ML estimates for possibly hypothetical materials (not first-principles results)

Au3Ga2In3Zr3Hf3 (space group P1, triclinic) was studied in ML-r²SCAN, where its mean linear thermal expansion at 300 K equals 9.3 ppm/K. Within ML-r2SCAN, quasi-harmonic to first order, AlGa3N4 (space group Pm, monoclinic) is found to have a mean linear thermal expansion at 300 K by r2SCAN of 3.7 10⁻⁶/K. Within ML-r2SCAN, quasi-harmonic to first order, Cu2GeO4 (space group I4_1/amd, tetragonal) is found to have a mean linear thermal expansion at 300 K by r2SCAN of 8.5 10⁻⁶/K. Within ML-r2SCAN, quasi-harmonic to first order, Al3Zn2 (space group P-3m1, trigonal) is found to have a mean linear thermal expansion at 300 K by r2SCAN of 20.2 10⁻⁶/K. Cd2TeSe (space group Pm, monoclinic) was studied in ML-r2SCAN+rVV10, where its mean linear thermal expansion at 300 K equals 4.1 ppm/K. Sn2ZnCaAs4 (space group I-4, tetragonal) was studied in ML-r2SCAN+rVV10, where its mean linear thermal expansion at 300 K equals 6.1 ppm/K. barium cobalt tantalate (space group P-3m1, trigonal) was studied in ML-r²SCAN, where its mean linear thermal expansion at 300 K equals 10.0 ppm/K. Within ML-r²SCAN, Ni9TaSb2 (space group Pmmn, orthorhombic) is found to have a mean linear thermal expansion at 300 K of 12.0 ppm/K. Within ML-r2SCAN+rVV10, quasi-harmonic to first order, Li6O4 (space group P-3m1, trigonal) is found to have a mean linear thermal expansion at 300 K by r2SCAN of 23.7 10⁻⁶/K. Within ML-r2SCAN, quasi-harmonic to first order, scandium niobate (space group I4_1/amd, tetragonal) is found to have a mean linear thermal expansion at 300 K by r2SCAN of 5.1 10⁻⁶/K. Within ML-r2SCAN, quasi-harmonic to first order, SrGe2O5 (space group Pbam, orthorhombic) is found to have a mean linear thermal expansion at 300 K by r2SCAN of 7.3 10⁻⁶/K. PdCoMn (space group P3m1, trigonal) was studied in ML-r2SCAN, quasi-harmonic to first order, where its mean linear thermal expansion at 300 K by r2SCAN equals 13.5 10⁻⁶/K. Within ML-r2SCAN, quasi-harmonic to first order, Ag2Ge2Pb2Cl3 (space group C2/c, monoclinic) is found to have a mean linear thermal expansion at 300 K by r2SCAN of 19.5 10⁻⁶/K. Ga2Lu4O9 (space group P2_1/c, monoclinic) was studied in ML-r2SCAN, quasi-harmonic to first order, where its mean linear thermal expansion at 300 K by r2SCAN equals 5.6 10⁻⁶/K. Sn2SbSe6 (space group C2/m, monoclinic) was studied in ML-r2SCAN+rVV10, quasi-harmonic to first order, where its mean linear thermal expansion at 300 K by r2SCAN equals 13.7 10⁻⁶/K. Within ML-r²SCAN, GaB7W16 (space group P3, trigonal) is found to have a mean linear thermal expansion at 300 K of 5.2 ppm/K. Within ML-r2SCAN, quasi-harmonic to first order, Zn4SiP3N (space group R3c, rhombohedral) is found to have a mean linear thermal expansion at 300 K by r2SCAN of 9.7 10⁻⁶/K. Within ML-r²SCAN, ZnMg2Ca3 (space group Cmcm, orthorhombic) is found to have a mean linear thermal expansion at 300 K of 20.0 ppm/K. Within ML-r²SCAN, RhSrSbO6 (space group P312, trigonal) is found to have a mean linear thermal expansion at 300 K of 6.4 ppm/K. Within ML-r2SCAN, quasi-harmonic to first order, Ti2Y2N3 (space group C2/m, monoclinic) is found to have a mean linear thermal expansion at 300 K by r2SCAN of 6.9 10⁻⁶/K. Within ML-r2SCAN, quasi-harmonic to first order, Cd3Mg2As8P2 (space group P2_1, monoclinic) is found to have a mean linear thermal expansion at 300 K by r2SCAN of 6.8 10⁻⁶/K. Within ML-r²SCAN, Ir3Ta4BaO13 (space group Immm, orthorhombic) is found to have a mean linear thermal expansion at 300 K of 5.4 ppm/K. Zr3HfC2 (space group P6_3/mmc, hexagonal) was studied in ML-r²SCAN, where its mean linear thermal expansion at 300 K equals 5.6 ppm/K. Within ML-r2SCAN, quasi-harmonic to first order, InCuSrS3 (space group P2_1/m, monoclinic) is found to have a mean linear thermal expansion at 300 K by r2SCAN of 15.6 10⁻⁶/K. Within ML-r2SCAN+rVV10, Sn3Ge23TeSO24 (space group R3m, rhombohedral) is found to have a mean linear thermal expansion at 300 K of 9.4 ppm/K. PbSc2Te3Se (space group Pnma) was studied in ML-r²SCAN, where its mean linear thermal expansion at 300 K equals 16.2 ppm/K. Within ML-r2SCAN, quasi-harmonic to first order, SrNdGa3O7 (space group Cmm2) is found to have a mean linear thermal expansion at 300 K by r2SCAN of 7.8 10⁻⁶/K. PtNi5Ta2B (space group Cm, monoclinic) was studied in ML-r2SCAN, quasi-harmonic to first order, where its mean linear thermal expansion at 300 K by r2SCAN equals 8.5 10⁻⁶/K. Within ML-r2SCAN, quasi-harmonic to first order, PtFe4Nb (space group F-43m, cubic) is found to have a mean linear thermal expansion at 300 K by r2SCAN of 9.5 10⁻⁶/K. Ir2Sc4Ge (space group P1, triclinic) was studied in ML-r2SCAN, quasi-harmonic to first order, where its mean linear thermal expansion at 300 K by r2SCAN equals 10.2 10⁻⁶/K. TeO2H2 (space group P2_1/c, monoclinic) was studied in ML-r2SCAN+rVV10, quasi-harmonic to first order, where its mean linear thermal expansion at 300 K by r2SCAN equals 20.9 10⁻⁶/K. Rb2GeB4O9 (space group P2_1, monoclinic) was studied in ML-r²SCAN, where its mean linear thermal expansion at 300 K equals 13.1 ppm/K.